Estimated by a model fitted to DFT

R3̄ chromium tribromide (0001) on an I4̄ InPS₄ (100) substrate by ML-estimated r²SCAN+rVV10 => work of separation (WoS) 0.17 J m⁻²
Pmn2₁ silver thioarsenate (010) on a R3̄m RbLaO₂ (0001) substrate by ML-estimated r²SCAN+rVV10 => work of separation (WoS) 0.37 J m⁻²